Task: estimate the ML-DFT-r2SCAN result for tetragonal BaCr₂GaFeAsPd₁₁ (#129).
Answer: interband imaginary permittivity ε″ at 3 eV 12.8